Neural-network predictions for possibly hypothetical materials (not simulated directly)

With ML-DFT-r2SCAN, we obtain for La2Sm3Au3 in Immm a modulus of hydrostatic compression of 61 GPa.

With ML-DFT-r2SCAN, we obtain for Co2GaAl in P4/mmm a modulus of hydrostatic compression of 178 GPa.

Calculations on Sr3AlP3 in Cmce with ML-r2SCAN+rVV10 yield a modulus of hydrostatic compression of 52 GPa.

Calculations on YCrRh4Ga2 in P4/mmm with ML-DFT-r2SCAN yield a modulus of hydrostatic compression of 171 GPa.

With ML-DFT-r2SCAN, we obtain for Al2Cr3O12 in R-3m a modulus of hydrostatic compression of 49 GPa.

With ML-DFT-r2SCAN, we obtain for Sm2As4O9 in P4/mbm a modulus of hydrostatic compression of 58 GPa.

With ML-DFT-r2SCAN, we obtain for Co8NiPd in P4/m a modulus of hydrostatic compression of 208 GPa.

Calculations on ScRe4Si2 in P42/mnm with ML-DFT-r2SCAN yield a modulus of hydrostatic compression of 247 GPa.

Calculations on CoSn24Ir3Au8 in C2/m with ML-DFT-r2SCAN yield a modulus of hydrostatic compression of 81 GPa.

With ML-DFT-r2SCAN, we obtain for Au3Lu in Pm-3m a modulus of hydrostatic compression of 129 GPa.

Calculations on IrV4 in I4/mmm with ML-DFT-r2SCAN yield a modulus of hydrostatic compression of 238 GPa.

Calculations on Ba2Sr8Pd in C2/m with ML-DFT-r2SCAN yield a modulus of hydrostatic compression of 11 GPa.

Calculations on Ac3YSe4 in Cmmm with ML-r2SCAN+rVV10 yield a modulus of hydrostatic compression of 71 GPa.

With ML-r2SCAN+U, we obtain for Y2CdMnO6 in P21/c a modulus of hydrostatic compression of 169 GPa.

Calculations on YNi2SnSb in I4mm with ML-DFT-r2SCAN yield a modulus of hydrostatic compression of 103 GPa.

With ML-r2SCAN+rVV10, we obtain for BaP15 in P-1 a modulus of hydrostatic compression of 25 GPa.